# Learned estimates of DFT results for real and hypothetical materials (not simulated directly)

At the ML-r²SCAN0 level, V31YO31S in P31m shows a net spin moment of 0.00 μB per atom.

According to ML-r²SCAN, Mn2SnCl6 in P-3 has a net spin moment of 0.00 μB per atom.